1. monoclinic lithium metaplumbate [C2/c]: ML-r2SCAN meta-GGA high-frequency dielectric constant 4.72
2. orthorhombic CuMnPt₂O₆ [Cmmm]: ML-r2SCAN meta-GGA high-frequency dielectric constant 9.4
3. whewellite (CaC₂O₄·H₂O): ML-r2SCAN meta-GGA clamped-ion permittivity ε∞ computed with the r2SCAN functional 2.53
4. RbBeF3 [P212121]: ML-r2SCAN meta-GGA high-frequency dielectric constant 1.89
5. monoclinic ScSnSbS₅ [P2₁/m]: ML-r2SCAN and r2SCAN+rVV10 high-frequency dielectric constant 8.7
6. rhombohedral erbium trichloride [R-3]: ML-r2SCAN+U+rVV10 and HSE06 high-frequency dielectric constant 2.85
7. triclinic Ca₃Gd₄Hf₆Pb₃O₂₃ [P1]: ML-r2SCANh high-frequency dielectric constant 4.74
8. tetragonal Li₃BSb₂ [P4₂/mnm]: ML-HSE06 hybrid DFT high-frequency dielectric constant 8.3
9. CsAlGeO4 [Pnma]: ML-r2SCAN meta-GGA high-frequency dielectric constant 2.65
10. Ag2BeSiS4 [I-42m]: ML-r2SCAN meta-GGA high-frequency dielectric constant 5.79
11. triclinic BaCa₂ZnF₈ [P-1]: ML-HSE06 hybrid DFT high-frequency dielectric constant 2.16
12. triclinic Rb₁₀Se₂S₃Cl₂₀ [P-1]: ML-r2SCAN meta-GGA clamped-ion permittivity ε∞ computed with the r2SCAN functional 3.05
13. tetragonal K₂Ga₂Fe₄SiTe₁₁ [I-42m]: ML-r2SCAN+rVV10 and PBEsol+U high-frequency dielectric constant 10.7
14. orthorhombic GaSiAs [Pmn2₁]: ML-r2SCAN meta-GGA clamped-ion permittivity ε∞ computed with the r2SCAN functional 11.5
15. monoclinic Cd₂RhF₈ [C2/m]: ML-HSE06 hybrid DFT high-frequency dielectric constant 2.70
16. cubic GaAl₃N₄ [P-43m]: ML-r2SCAN meta-GGA high-frequency dielectric constant 4.48
17. monoclinic monocalcium silicate [P2₁/c]: ML-r2SCAN meta-GGA clamped-ion permittivity ε∞ computed with the r2SCAN functional 2.73
18. melilite-type Sr₂Ga₂GeO₇: ML-r2SCAN meta-GGA clamped-ion permittivity ε∞ computed with the r2SCAN functional 3.09
19. monoclinic Ca₂Zr₃S₈ [C2/m]: ML-r2SCAN meta-GGA clamped-ion permittivity ε∞ computed with the r2SCAN functional 6.28
20. orthorhombic Sr₂InF₇ [Pnma]: ML-r2SCAN and PBEsol+U high-frequency dielectric constant 2.33
21. monoclinic Ba₂Ta₂ZnGa₄O₁₄ [C2/c]: ML-r2SCAN meta-GGA high-frequency dielectric constant 3.67
22. NiCrO(AsO4) [C2/c]: ML-r2SCAN+U and HSE06 high-frequency dielectric constant 4.07
23. tetragonal lead molybdenum oxide [I4₁/a]: ML-r2SCANh high-frequency dielectric constant 4.66
24. monoclinic Ag₂GeTeS₂ [Cc]: ML-r2SCAN meta-GGA clamped-ion permittivity ε∞ computed with the r2SCAN functional 9.3